Al14Si36C50 glass (at.%); ML-r²SCAN (remark: a learned potential made the glass); density ρ 4.33 g cm⁻³
amorphous Sb73Mg14Ti13 oxynitride with 40% N; an ML model of a learned potential; density ρ 5.01 g cm⁻³